Machine-learning estimates, not calculations

Crystal & Functional & Remark & Work of separation [J/m2] \\
\hline
P63/mmc MoTe2(0001) on Cmcm TlI(001) & ML-estimated r2SCAN+rVV10 & - & 0.3 \\
P6222 NbGe2(10-10) on Pnma Cr3C(001) & ML-estimated r2SCAN+rVV10 & - & 4.8 \\
CoGe(110)/Ru(10-11) junction & ML-estimated r2SCAN+rVV10 & - & 4.5 \\
W2C(101)/TbVO4(100) junction & ML-estimated r2SCAN+rVV10 & this method failed a lab check: work of separation & 2.1 \\
PtSn(10-10)/Ta(100) junction & ML-estimated r2SCAN+rVV10 & - & 3.5 \\
ZrSi2(010)/PdCoO2(01-15) junction & ML-estimated r2SCAN+rVV10 & - & 4.4 \\
Ba2Nb5O9(001)/Ta2B(001) junction & ML-estimated r2SCAN+rVV10 & - & 3.2 \\
P-4m2 Si3Ge(112) [diamond structure (110)] on F-43m YNiBi(110) & ML-estimated r2SCAN+rVV10 & - & 2 \\
P6/mmm TaB2(0001) on Pm-3m AuZn(110) & ML-estimated r2SCAN+rVV10 & - & 3.9 \\
Yb(100)/PaAs(100) junction & ML-estimated r2SCAN+rVV10 & - & 1.5 \\
Pb(111)/BaF2(110) (fluorite type) interface & ML-estimated r2SCAN+rVV10 & this method failed a lab check: a work of adhesion's change between two substrates & 0.3 \\
FeNi(001)/Ni3Si(110) junction & ML-estimated r2SCAN+rVV10 & - & 4.9 \\
Ti2C(100)/Na(110) junction & ML-estimated r2SCAN+rVV10 & - & 1 \\
CuAu(101)/AgInO2(01-12) junction & ML-estimated r2SCAN+rVV10 & this method failed a lab check: work of separation & 1.3 \\
Fd-3m LaMg2(111) on I4/mcm CoSn2(110) & ML-estimated r2SCAN+rVV10 & - & 2.3 \\
ThGe(100)/WSi2(001) junction & ML-estimated r2SCAN+rVV10 & - & 2.3 \\
BaNb4O6(001)/BaNiO3(11-20) junction & ML-estimated r2SCAN+rVV10 & this method failed a lab check: work of separation & 2.2 \\
YRh2(110)/Ag(111) junction & ML-estimated r2SCAN+rVV10 & - & 2.5 \\
monoclinic MoO2(010)/SrTe(100) junction & ML-estimated r2SCAN+rVV10 & this method failed a lab check: work of separation & 0.7 \\
YSi(010)/RbLaO2(0001) junction & ML-estimated r2SCAN+rVV10 & this method failed a lab check: work of separation & 0.2 \\
SiTe2(10-10)/Dy2O2Te(101) junction & ML-estimated r2SCAN+rVV10 & this method failed a lab check: work of separation & 0.6 \\
Pm-3m Ni3Ge(110) on F-43m AlSb(110) & ML-estimated r2SCAN+rVV10 & this method failed a lab check: work of separation & 3 \\
Pm-3n V3Si(111) on Im-3m W(110) & ML-estimated r2SCAN+rVV10 & - & 5 \\
ZnO2H2(001)/B(01-12) junction & ML-estimated r2SCAN+rVV10 & - & 2.5 \\
ThRh3(111)/BaMg2Bi2(0001) junction & ML-estimated r2SCAN+rVV10 & this method failed a lab check: work of separation & 2 \\
Co2Al9(101)/K3Sb(0001) junction & ML-estimated r2SCAN+rVV10 & this method failed a lab check: work of separation & 1.1 \\
Li3As(10-10)/ZnGa2S4(100) junction & ML-estimated r2SCAN+rVV10 & - & 0.4 \\
R3m ZrCl2(0001) on R-3 CaPtF6(01-12) & ML-estimated r2SCAN+rVV10 & - & 0.3 \\
TiSi2(010) (Fddd)/RuAl(110) junction & ML-estimated r2SCAN+rVV10 & - & 3.8 \\
SnS2(0001)/Rb2CaH4(001) junction & ML-estimated r2SCAN+rVV10 & - & 0.2 \\
Al(111)/Si-terminated Mo3Si(110) (A15 type) interface & ML-estimated r2SCAN+rVV10 & this method has passed no lab check, and failed one on pairs that react & 2.6 \\
I-4 Zr3Te(110) on Pm-3m NbIr3(110) & ML-estimated r2SCAN+rVV10 & - & 6.2 \\